# Surrogate-model predictions for real and hypothetical materials

Crystal, Symmetry, Case, Theory, Remark, Result
CsH3PO3F, P21/c, -, ML-r²SCAN, -, estimated bandgap energy 6.83 eV
NaGdI4, P2/m, -, ML-r²SCAN, -, mh* 1.29 m_e
trigonal InSe8V6, "P-3, no. 147", -, ML-r²SCAN+rVV10, -, bulk modulus K 61 GPa
HfSiO4 covered by Ni3Be, -, -, ML-r²SCAN, a learned potential made the glass; this method failed a lab check, gate electrode EWF 4.53 eV
monoclinic Ag2CdGeSe2Te2, "C2, no. 5", -, ML-r²SCAN, -, formation energy -0.27 eV/atom
PdCoO2/Si(110) stack, -, -, ML-r²SCAN with HSE06 band edges, this method failed a lab check, ΦBn 0.19 eV
Fm-3m ZrO2(110) on 6H SiC(0001)B, -, -, ML-r²SCAN+rVV10, this method failed a lab check, W_sep 2.63 J/m²
In(101) on BaO(110) (rock salt structure), -, -, ML-r²SCAN+rVV10, this method failed a lab check, W_sep 1.11 J/m²
tetragonal PbTiO3(100) deposited on cubic PbS(110), -, -, ML-r²SCAN+rVV10, this method failed a lab check, W_sep 0.75 J/m²
Hf3Mg4Sc8TiTe24, P21, "(100) surface, from the bulk band edges", ML-HSE, -, valence band maximum below the vacuum level 5.46 eV
NiB/β-Ga2O3(001) stack, -, -, ML-r²SCAN, -, interfacial energy γ 1.25 J/m²
orthorhombic CdGeN4Sc2, "Pmn21, no. 31", -, ML-r²SCAN+rVV10, -, bulk modulus K 156 GPa
rhombohedral O8P2Sr3, "R-3m, no. 166", -, ML-r²SCAN, -, formation energy -3.17 eV/atom
In0.4375Ga0.5625As0.6875P0.3125/GaAs0.8125Sb0.1875 on GaAs(001), -, -, ML-HSE06 + spin-orbit coupling, this method failed a lab check, conduction band offset ΔEc (positive if lower in In0.4375Ga0.5625As0.6875P0.3125) 0.16 eV
a-Ge0.37Al0.23Y0.22Si0.18O0.8N0.65, -, -, ML-r²SCAN with HSE06's shift, a learned potential made the glass; this method failed a lab check, estimated Tauc band gap 4.02 eV
orthorhombic AgAu2La, "Cmcm, no. 63", -, ML-r²SCAN, -, Drude plasma energy ħΩ_p 3.94 eV